Surrogate-model predictions

ML-HSE06 hybrid DFT gives In on Hf's site next to P on O's site in monoclinic HfO2 (P21/c) an association energy for In_Hf′ + P_O^••••••• → (In_Hf-P_O)^•••••• (positive = bound) of 2.07 eV.